Surrogate-model predictions

1. I4/mcm CoSn2(101) on P4/mmm NbRu(111): estimated r²SCAN+rVV10 work of separation (WoS) 3.46 J m-2